However they are worded, all statements below give machine-learned estimates of the named method's results, not calculations or measurements. Some random noise has been added.

We consider Sr(001)/rock salt-type TiC(001) with 1.3e15 Mg atoms per square centimetre between film and substrate (remark: this method has passed no lab check, and failed one on pairs that react), for which the ML-predicted r2SCAN+rVV10 separation energy per unit area (after relaxation, impurity kept on the side that minimizes the energy) is about 1.0 J/m².
ML-predicted r2SCAN predicts the work of adhesion (energy per area to part the interface into relaxed surfaces, leaving the impurity where the energy is lower) for W-ended CuAl2-type W2B(001) covered first with S at 13.8 atoms per nm² and then with Bi(0001) (remark: not checked against measurements) to be 0.3 J/m².
The ML-predicted r2SCAN data give the relaxed separation work (lower of the values for leaving the impurity on the film or on the substrate) for the AgMg(110)/MoB(112) (α-MoB structure) interface with 5.2e14 H atoms per square centimetre (remark: not checked against measurements) as about 1.76 J/m2.
System: the Co(0001)/LiF(001) (rock salt structure) boundary decorated with S at a dose of 1.4e15 cm^-2 (remark: this method failed a lab check: a work of adhesion's change between two substrates); functional: ML-predicted r2SCAN+rVV10; relaxed work of separation (impurity left on the energetically preferred surface): 0.3 J/m².
If you need the relaxed work of separation (cost per unit area of detaching the film, with the impurity on the more favourable face) for Ag(001) on rock salt-type HfC(001) with a sheet density of 1.2e15 O atoms per cm² between them (remark: not checked against measurements), ML-predicted r2SCAN gives 0.81 J/m².
Modelling Mg-ended KMgF3(001) (cubic perovskite structure) covered first with 6.4e14 O atoms per square centimetre and then with Al(001) (remark: not checked against measurements) with ML-predicted r2SCAN, one finds that the work of separation is about 0.4 J/m2.
For the relaxed interfacial work of separation for Co(0001) on Ti-ended Mn5Si3-type Ti5Si3(0001) with N at an areal density of 4.2 nm^-2 trapped beneath the film (remark: this method has passed no lab check, and failed one on pairs that react), the ML-predicted r2SCAN+rVV10 value is 2.8 J/m².
ML-predicted r2SCAN+rVV10 predicts the relaxed separation work for rutile-type SnO2(101) coated with Au(111), with 3.7e14 C atoms per square centimetre at the boundary (remark: this method failed a lab check: a work of adhesion's change between two substrates) to be 0.5 J/m2.
If you need the relaxed work of adhesion for Co(0001) deposited over 4.0e14 atoms/cm² of Ti on SrO-ended SrTiO3(001) (cubic perovskite structure) (remark: not checked against measurements), ML-predicted r2SCAN gives 1.5 J/m².
The relaxed separation energy per unit area for the interface between Ba(110) and Ta2Si(112) (CuAl2 structure) containing 1.81 ML of Ti (remark: not checked against measurements), according to ML-predicted r2SCAN, is about 1.5 J/m2.
